formula	space group	theory	remark	result
rhombohedral Co8GeLa6P2Sb9	R-3m	ML-r2SCAN+rVV10	-	cohesive energy 4.7 eV/atom
a-H25N47Si28 (2.855 g/cm3)	-	ML-r2SCAN+rVV10	a learned potential made the glass; the potential biases the coordination	mean coordination 3
Sr8Li2P	C2/m	ML-r2SCAN+rVV10	-	resistivity times mean free path along best axis 41 ×10⁻¹⁶ Ω m²
tetragonal NiO4Sb2	P4_2/mbc	ML-r2SCAN+U	-	Young's modulus 57 GPa